Neural-network predictions (not calculations):

We ran ML-DFT (r2SCAN) on amorphous Al51La22P16Ca11 oxide (remark: a learned potential made the glass) and found that its static dielectric constant is 11.2.
We ran ML-DFT (r2SCAN) on non-crystalline Te0.78Ta0.22O1.407N0.469 (remark: a learned potential made the glass) and found that its static dielectric constant is 23.2.
When non-crystalline (WO3)0.58(In2O3)0.235(HfO2)0.185 is calculated with ML-DFT (r2SCAN) (remark: a learned potential made the glass), the static dielectric constant is 12.9.
When amorphous Ta78W22 oxide is calculated with ML-DFT (r2SCAN) (remark: a learned potential made the glass), the static dielectric constant is 17.5.